ThAgZn (No. 194) | ML-r2SCAN | interband ε_2 at 1.25 eV: 38.8